Properties predicted by machine learning for real and hypothetical materials (not simulated directly):

| Compound | Symmetry | Functional | ρλ [×10⁻¹⁶ Ω m²] |
|---|---|---|---|
| ZnPdRhP | I-4m2 | ML-r²SCAN | 16.6 |